amorphous As35S48Sb17; ML-r2SCAN+rVV10 (remark: a learned potential made the glass); Young's modulus 18.2 GPa
amorphous Nb2O5-B2O3-TiO2 (40.7 mol% B2O3 and 14.8 mol% TiO2, balance Nb2O5); ML-r2SCAN+rVV10 (remark: a learned potential made the glass); Young's modulus 59 GPa
amorphous Al28P10Zn5Se57; ML-r2SCAN+rVV10 (remark: a learned potential made the glass); Young's modulus 34.9 GPa
amorphous La2O3-SiO2-Y2O3 (47.4 mol% La2O3 and 3 mol% Y2O3, balance SiO2); ML-r2SCAN+rVV10 (remark: a learned potential made the glass); Young's modulus 79 GPa
amorphous Y57Nb26P17; ML-r²SCAN (remark: a learned potential made the glass; the modulus is about 15% above a fully relaxed glass's); Young's modulus 65 GPa
amorphous Si93Ca7 oxynitride with 85% N; ML-r2SCAN+rVV10 (remark: a learned potential made the glass); Young's modulus 215 GPa
amorphous Co76Hf24; ML-r²SCAN (remark: a learned potential made the glass; the modulus is about 15% above a fully relaxed glass's); Young's modulus 143 GPa
amorphous TiO2-SrO-Al2O3-Y2O3 (34 mol% SrO, 17 mol% Al2O3 and 8.8 mol% Y2O3, balance TiO2); ML-r2SCAN+rVV10 (remark: a learned potential made the glass); Young's modulus 90 GPa
amorphous Ge52As26Se22; ML-r2SCAN+rVV10 (remark: a learned potential made the glass); Young's modulus 46.6 GPa
amorphous Zn51Ge27In22 oxide; ML-r2SCAN+rVV10 (remark: a learned potential made the glass); Young's modulus 89 GPa
amorphous Fe67Mg20Zr13 oxynitride with 35% N; ML-r2SCAN+rVV10 (remark: a learned potential made the glass); Young's modulus 122 GPa
amorphous Al2O3-doped SnO2 (17.6 mol% Al2O3); ML-r2SCAN+rVV10 (remark: a learned potential made the glass); Young's modulus 142 GPa